Al2AuZr6 (space group P4mm)
functional: ML-r²SCAN+rVV10
rigidity modulus: 49 GPa